Estimated by a model fitted to DFT

cubic lanthanum monotelluride (100)/tetragonal iron platinum (001) / estimated r2SCAN+rVV10 / W_sep 2.03 J/m²
tetragonal ditantalum silicide (112)/trigonal platinum diselenide (0001) / estimated r2SCAN+rVV10 / W_sep 2.08 J/m²
cubic calcium fluoride (111)/cubic aluminum arsenide (111)A / estimated r2SCAN+rVV10 / W_sep 1.25 J/m²
Fm-3m Al(110) on Im-3m Cr(110) / estimated r2SCAN+rVV10 / W_sep 3.64 J/m²
cubic LaRh2(100)/cubic rubidium bromide (100) / estimated r2SCAN+rVV10 (remark: this method failed a lab check: work of separation) / W_sep 0.49 J/m²
hexagonal magnesium(0001)/hexagonal SrTa4O11(10-12) / estimated r2SCAN+rVV10 (remark: this method failed a lab check: work of separation) / W_sep 1.41 J/m²
α-Al(111)/trigonal Sb2Te(0001) / estimated r2SCAN+rVV10 / W_sep 0.69 J/m²
I41/amd Sn(101) on Fm-3m NaH(100) / estimated r2SCAN+rVV10 (remark: this method failed a lab check: work of separation) / W_sep 0.38 J/m²
cubic trivanadium silicide (110)/tetragonal niobium arsenide (001) / estimated r2SCAN+rVV10 / W_sep 4.84 J/m²
antiperovskite Ti3AlC(100)/tetragonal V3B2(100) / estimated r2SCAN+rVV10 / W_sep 5.36 J/m²
tetragonal magnesium hydride (100)/orthorhombic zinc orthostannate (010) [spinel (110)] / estimated r2SCAN+rVV10 / W_sep 2.72 J/m²
trigonal tantalum hemicarbide (10-10)/rhombohedral trinickel diselenide (10-11) / estimated r2SCAN+rVV10 / W_sep 3.46 J/m²